Machine-learning estimates, not calculations

| Crystal | Theory | Separation work [J/m2] |
|---|---|---|
| bcc Na(100)/L12 ScRh3(110) | ML-r2SCAN+rVV10 | 1.58 |
| rock-salt LaBi(100)/tetragonal PdHg(101) | ML-r2SCAN+rVV10 | 1.38 |